Values estimated by a neural network for possibly hypothetical materials:

Q: What does ML-r²SCAN give for zirconium cobalt silicide (Zr3CoSi2) (Pnma)?
A: The interband contribution to ε_2 at 0.5 eV is 60.

Task: estimate the ML-r²SCAN result for tantalum molybdenum silicide (TaMo4Si3) (I4/mcm).
Answer: interband contribution to ε_2 at 0.5 eV 97